However they are worded, all statements below give machine-learned estimates of the named method's results, not calculations or measurements. Some random noise has been added.

With the estimated HSE06 functional, the binding energy Eb (neutral defects, energy cost of separating the pair) for the complex formed by an oxygen vacancy and gold replacing zinc in wurtzite ZnO (P63mc, No. 186) works out to 3.4 eV.
Checked the estimated HSE06 total binding energy for a vacant site bordered by two Sb and one Zn in substitutional positions in diamond cubic Si (remark: all defects neutral) and got 5.2 eV.
Our estimated r²SCAN estimate of the dopant segregation energy for the MoNi$_4$ (relaxed from COD 1523776)/Si (111) interface with an interstitial vanadium atom (remark: an idealized interface) is -2.26 eV.
For the PdGe/Si (001) heterointerface hosting the Sb_Si substitutional defect (remark: an idealized interface), estimated r²SCAN gives the interfacial dopant segregation energy as about -1.1 eV.
The predicted work of separation after relaxation for the CuZn (110)/N-ended tungsten carbide-type TaN (0001) interface with 3.4 atoms/nm² of sulfur (remark: this method has passed no lab check, and failed one on pairs that react), using estimated r2SCAN+rVV10, is 1.3 J/m².
For a system consisting of the (P<sub>S</sub>–Cr<sub>i</sub>) defect complex in 2H-tungsten disulfide, the estimated HSE06 E<sub>b</sub> for neutral defects (positive means attraction) is 2.2 eV.
The estimated HSE06 binding energy E_b for neutral defects (positive means attraction) for Re on Cu's site next to interstitial H in Cu2O (Pn-3m) is 2.0 eV.
System: the TiN (001)/tungsten carbide-type TaN (10$\bar{1}$0) interface with chlorine at a dose of 1.2e15 cm^-2 (remark: this method has passed no lab check, and failed one on pairs that react); functional: estimated r2SCAN+rVV10; work of separation after relaxation: about 2.3 J/m².
Question: For a nearest-neighbor C_O–Nb_i pair in cubic indium sesquioxide, what is the pair binding energy for neutral pair from neutral constituents (> 0 is attractive) in estimated HSE06? Answer: 4.04 eV.
Modelling tin on a host lattice site placed at the Ta$_5$Sb$_4$ (relaxed from COD 2008329)-on-Ge (111) interface (remark: an idealized interface) with estimated r²SCAN, one finds that the interfacial dopant segregation energy is -0.3 eV.
Density functional theory with estimated HSE06 puts the E_b (neutral pair from neutral constituents, > 0 is attractive) for a pair made of Mn at an interstitial site and Au replacing Si (Mn_i–Au_Si) in zinc-blende SiGe (modeled as an ordered alloy) at 1.87 eV.
